Surrogate-model predictions

| Formula | Case | Theory | Migration barrier [eV] |
|---|---|---|---|
| tetragonal ZrO2 | diffusion of interstitial Sb, net charge +5 | ML-estimated DFT (r2SCAN) | 2.83 |
| 3C-SiC | diffusion of interstitial N, triply positive | ML-DFT (r2SCAN) | 2.55 |
| α-quartz GeO2 | diffusion of interstitial B, singly negative | ML-estimated DFT (r2SCAN) | 2.04 |
| polar orthorhombic HfO2 | diffusion of interstitial Ni, singly positive | ML-hybrid DFT (HSE06) | 1.72 |